ML estimates for possibly hypothetical materials

AlGaN2(010) [wurtzite (10-10)]/t-ZrO2(001) stack, lattice match 2 / ML-r2SCAN+rVV10 (remark: this method failed a lab check) / work of interfacial separation 1.65 J/m²
Se(10-10)/Zr2N2S(0001) stack / ML-r2SCAN+rVV10 (remark: this method failed a lab check) / work of interfacial separation 0.40 J/m²
MgI2(0001)/tetragonal MoO2(101) stack, lattice match 3 / ML-r2SCAN+rVV10 (remark: this method failed a lab check) / work of interfacial separation 0.39 J/m²
P63/mmc Ti3SiC2(0001) on F-43m ZnSe(110) / ML-r2SCAN+rVV10 (remark: this method failed a lab check) / work of interfacial separation 2.60 J/m²
TiSi(001)/BaI2(001) stack / ML-r2SCAN+rVV10 (remark: this method failed a lab check) / work of interfacial separation 0.63 J/m²
KMgF3(100)/BeS(111)A stack, lattice match 4 / ML-r2SCAN+rVV10 (remark: this method failed a lab check) / work of interfacial separation 1.06 J/m²
Mg2GeO4(111)/MgPd(100) stack / ML-r2SCAN+rVV10 (remark: this method failed a lab check) / work of interfacial separation 2.69 J/m²
LiC(101)/CaO2(001) stack / ML-r2SCAN+rVV10 (remark: this method failed a lab check) / work of interfacial separation 0.71 J/m²
Pm-3m SrZrO3(110) on I4/mmm KrF2(101) / ML-r2SCAN+rVV10 (remark: this method failed a lab check) / work of interfacial separation 1.77 J/m²
R-3m MgAl2Se4(0001) on P63/mmc BN(0001) / ML-r2SCAN+rVV10 (remark: this method failed a lab check) / work of interfacial separation 0.27 J/m²
Na2Te(111)/InF3(01-12) stack, lattice match 2 / ML-r2SCAN+rVV10 (remark: this method failed a lab check) / work of interfacial separation 0.65 J/m²
Zr3O(0001)/CuAl2(110) stack / ML-r2SCAN+rVV10 (remark: this method failed a lab check) / work of interfacial separation 3.68 J/m²